# Properties predicted by machine learning for known or invented materials

ML-DFT-r2SCAN gives Sc2IrRu in P4/mmm, tetragonal a maximum spin moment within an atomic sphere of 0.34 μ_B. ML-DFT-r2SCAN predicts that Cr12Ga3Pt6Au2S5 in P-6m2 has a maximum spin moment within an atomic sphere of 3.05 μ_B. ML-DFT-r2SCAN predicts that CrPt2GaC in P4/mmm has a maximum spin moment within an atomic sphere of 2.32 μ_B. ML-DFT-r2SCAN predicts that Ni3RhO6 in R3, rhombohedral has a maximum spin moment within an atomic sphere of 1.49 μ_B. ML-r2SCAN+U predicts that MnMo2RuO8 in Cmmm, orthorhombic has a maximum spin moment within an atomic sphere of 3.70 μ_B. ML-DFT-r2SCAN predicts that BeGd2O4 in Fd-3m, cubic has a maximum spin moment within an atomic sphere of 6.90 μ_B. ML-r2SCAN+U gives NiAlF5 in Immm a maximum spin moment within an atomic sphere of 1.75 μ_B. ML-DFT-r2SCAN gives Zr4Ni2AsP in Pm, monoclinic a maximum spin moment within an atomic sphere of 0.21 μ_B.